Estimates, from a fitted model

Columns: ML-estimated enthalpy of formation from the elements [eV/atom]; ML-estimated Debye temperature [K]; ML-estimated total thermal conductivity [W/m·K]; ML-estimated average atomic volume [Å³]; ML-estimated polycrystalline shear modulus [GPa]
YBe2B4H19 is -0.20 412 3.70 10.02 10.7
Re0.86Os0.14 is -0.09 416 41.1 14.55 197
CaCs4Br6 is -2.2 130 0.52 41.3 7.1
Pb5Bi6S14 is -0.40 189 0.74 25.6 23.2
CaLu2PtO6 is -2.9 378 2.84 12.16 74
Mn3CN is -0.28 546 13.2 9.93 113
Ag7SbO6 is -0.53 204 0.99 14.62 19.5
BiRbF4 is -2.6 226 0.80 17.17 19.1
Ta3Cl7 [Cmce] is -1.4 191 3.10 22.7 17.2
SF is -1.0 152 1.95 19.64 3.88
Ni2Se6 is -0.26 263 9.5 19.38 32.3
Li8GeS6 is -1.3 423 3.01 17.03 23.1
Ce3As4 is -1.4 255 1.56 25.1 41.5
Pt2Ag5 is -0.02 250 202 16.30 46.1
Co3Al2(SiSe4)3 is -0.63 240 2.15 22.5 23.0
NaBrO2F2 is -1.1 253 1.05 15.37 12.0
InCl3 is -1.4 166 1.69 26.5 7.8
Al2SnO4F2 is -3.1 649 10.7 10.55 98
Sn2Zn is -0.03 211 38.4 24.1 22.1
SnAu3 is -0.10 144 40.6 18.26 20.6
Ag6Ru2O7 [P21] is -0.60 217 1.50 13.34 20.4
ZrPb2I8 is -0.78 105 0.377 41.6 6.9
K2Er3Zn8P9 is -0.79 327 2.74 20.5 40.1
TaS is -0.9 357 25.2 15.57 99
Ir4Au2O11 is -0.56 320 17.6 11.60 64
RuAl4 is -0.45 465 12.1 15.47 69
TeIn3 is -0.22 147 20.8 28.1 14.2
La2Ni3O12Si3 is -2.8 531 3.49 11.38 66
Sn3Mg is -0.13 195 36.7 25.6 16.4
GeCd2 is 0.01 231 12.1 22.7 25.9
Pd2Al5 is -0.58 445 45.6 15.80 63